ML-hybrid DFT (HSE06) predicts that Cd12Cl3H10O3PS in P2_1/m, no. 11 has a predicted energy gap of 2.0 eV.
ML-hybrid DFT (HSE06) gives DyO12Te3 in P-1, no. 2 (remark: 4f levels left out) a predicted energy gap of 2.1 eV.
ML-hybrid DFT (HSE06) gives Ca2SnO2S2 in P-1 a predicted energy gap of 3.3 eV.
ML-hybrid DFT (HSE06) gives Bi3In5O12 in Ia-3d, no. 230 a predicted energy gap of 3.7 eV.
ML-hybrid DFT (HSE06) gives F8SbSn5 in I-4, no. 82 a predicted energy gap of 0.3 eV.
ML-DD-RSH-CAM with spin-orbit coupling gives AlLu6O18TeY in Cm, no. 8 a predicted energy gap of 6.4 eV.
ML-hybrid DFT (HSE06) predicts that CuTe in P63/mmc has a predicted energy gap of 0.0 eV.
ML-hybrid DFT (HSE06) predicts that C2H11N2O4P in P2_1/c, no. 14 has a predicted energy gap of 7.3 eV.